Values estimated by a neural network (not simulated directly):

1. MgSiP2 (Pna21), As on Si's site: ML-DD-RSH-CAM (remark: further charges may be stable) (0/-1) level relative to the valence band maximum 2.10 eV
2. Si$_{0.25}$Te$_{0.35}$Se$_{0.4}$ glass: ML-r2SCAN+D3 (remark: a learned potential made the glass) formation energy -0.17 eV atom⁻¹
3. MgY on ZnO(0001): ML-r2SCAN interface energy -7.10 J m⁻²
4. monoclinic sodium tantalum nitride Na$_{8}$Ta$_{9}$N$_{18}$ (C2/m, #12): ML-r2SCAN ħω_p 1.31 eV
5. MgSb2Te4 (Pna21): ML-HSE06 predicted bandgap 1.03 eV
6. orthorhombic intermetallic Sr$_{2}$Ag$_{4}$Al$_{3}$ (Fmmm, #69): ML-r2SCAN incompressibility 60 GPa
7. monoclinic Mg$_{6}$Zr$_{4}$ZnFePd (Cm, #8): ML-r2SCAN formation energy -0.14 eV atom⁻¹
8. monolayer HfS2 on HfTe2: ML-r2SCAN+rVV10 with HSE06 band edges (remark: this method failed a lab check) Schottky barrier to the conduction band 0.26 eV
9. amorphous Zr58Y16Au14Cu12: ML-r2SCAN (remark: a learned potential made the glass; the modulus is about 15% above a fully relaxed glass's) elastic modulus 61 GPa
10. tetragonal intermetallic Mg$_{2}$Co$_{2}$Cu (I4/mmm, #139), (103) surface: ML-r2SCAN γ$_{surf}$ 1.35 J m⁻²
11. silicon strontium oxynitride glass (Sr/(Si+Sr) = 0.21, N/(N+O) = 0.28): ML-r2SCAN (remark: a learned potential made the glass) predicted gap with tail states 3.46 eV
12. Zr$_{0.75}$Ti$_{0.23}$Hf$_{0.02}$O$_{2}$ glass: ML-r2SCAN+rVV10 (remark: a learned potential made the glass) formation energy -3.60 eV atom⁻¹
13. rhombohedral Sr$_{2}$Li$_{2}$SeSF$_{2}$ (R3m, #160): ML-DD-RSH-CAM with spin-orbit coupling predicted bandgap 4.92 eV
14. orthorhombic intermetallic YOsAl$_{2}$ (Cmcm, #63), (010) surface: ML-RPBE adsorption energy of atomic hydrogen at the GGA-RPBE level -0.53 eV
15. film of P4$_{2}$/mnm magnesium hydride (100) on P4/nmm NaMgAs(101): ML-r2SCAN+rVV10 with HSE06 band edges VBO (MgH$_{2}$ relative to NaMgAs) -2.64 eV
16. orthorhombic intermetallic Sc$_{6}$Ni$_{5}$Sn (Immm, #71): ML-r2SCAN formation energy -0.46 eV atom⁻¹